Estimated by a model fitted to DFT

cubic Al(100)/orthorhombic Ni₂Si(100) interface by ML-r2SCAN+rVV10 -> work per unit area to separate the interface into two free surfaces 3.58 J/m²
Mg(0001) in contact with HfGeO₄(112) (scheelite type) by ML-r2SCAN+rVV10 (remark: this method failed a lab check: a work of adhesion's change between two substrates) -> reversible work per unit area to separate the interface into two free surfaces 2.08 J/m²
orthorhombic CuSe₂(101)/orthorhombic CaSnO₃(010) interface by ML-r2SCAN+rVV10 (remark: this method failed a lab check: work of separation) -> work per unit area to separate the interface into two free surfaces 0.56 J/m²
trigonal Mg₃Sb₂(10-11)/orthorhombic Bi₂TeO₆(110) interface by ML-r2SCAN+rVV10 -> work per unit area to separate the interface into two free surfaces 1.65 J/m²
tetragonal MnIr(110)/orthorhombic SrGd₂O₄(001) interface by ML-r2SCAN+rVV10 (remark: this method failed a lab check: work of separation) -> work per unit area to separate the interface into two free surfaces 1.63 J/m²
hexagonal MoC(11-20)/monoclinic ScTaO₄(010) interface by ML-r2SCAN+rVV10 (remark: this method failed a lab check: work of separation) -> work per unit area to separate the interface into two free surfaces 1.87 J/m²
trigonal Ta₂N(10-10)/rhombohedral NaHF₂(01-12) interface by ML-r2SCAN+rVV10 (remark: this method failed a lab check: work of separation) -> work per unit area to separate the interface into two free surfaces 0.94 J/m²
monoclinic NbTe₂(20-1)/trigonal SnSe₂(0001) interface by ML-r2SCAN+rVV10 (remark: this method failed a lab check: work of separation) -> work per unit area to separate the interface into two free surfaces 0.33 J/m²